ML-r²SCAN gives AlZn$_{4}$Pt$_{5}$ (P4/mmm) a predicted E$_{g}$ of 0.0 eV.
ML-r²SCAN+rVV10 gives GaCsTeSe (C2/c) a predicted E$_{g}$ of 2.2 eV.
ML-r²SCAN gives Ba$_{3}$Ge$_{2}$Si (Pnma) a predicted E$_{g}$ of 0.0 eV.
ML-r²SCAN+rVV10 predicts that Bi$_{2}$SiS$_{5}$ (P2$_{1}$/c) has a predicted E$_{g}$ of 1.9 eV.
ML-r²SCAN+rVV10 predicts that CuSr$_{2}$GeSi$_{2}$ (Fmmm) has a predicted E$_{g}$ of 0.0 eV.
ML-r²SCAN predicts that NiAgAu4 (P4/mmm) has a predicted E$_{g}$ of 0.0 eV.
ML-r²SCAN gives AuPdYLa (Amm2) a predicted E$_{g}$ of 0.0 eV.
ML-r²SCAN+U gives Sc$_{3}$FeO$_{6}$ (C2/c) a predicted E$_{g}$ of 2.8 eV.
ML-r²SCAN gives BaNa$_{2}$AsH (P4$_{2}$/nmc) a predicted E$_{g}$ of 1.4 eV.
ML-r²SCAN predicts that TiCuLa$_{2}$O$_{6}$ (P2$_{1}$/m) has a predicted E$_{g}$ of 0.8 eV.
ML-r²SCAN predicts that Ti3Mn4Sn (R-3m) has a predicted E$_{g}$ of 0.0 eV.
ML-r²SCAN+rVV10 predicts that GaTi$_{2}$N MAX phase has a predicted E$_{g}$ of 0.0 eV.
ML-r²SCAN+rVV10 predicts that ScRhAs2 (Cmc21) has a predicted E$_{g}$ of 0.0 eV.
ML-r²SCAN predicts that Pd$_{3}$Al$_{2}$ZrBa$_{2}$ (C2/m) has a predicted E$_{g}$ of 0.0 eV.
ML-r²SCAN predicts that RhScY (P4/nmm) has a predicted E$_{g}$ of 0.0 eV.
ML-r²SCAN+rVV10 gives Bi$_{9}$Ti$_{8}$Zr$_{9}$Y$_{16}$ (Fm$\bar{3}$m) a predicted E$_{g}$ of 0.0 eV.